Predictions of a model fitted to DFT for known or invented materials

Compound  Space group  Method  Absolute DOS spin polarization at EF [%]
HfCoRuGa  F-43m  ML-DFT-r2SCAN  0.5
Zr18AlV3Bi2Te7  Cmcm  ML-DFT-r2SCAN  0.4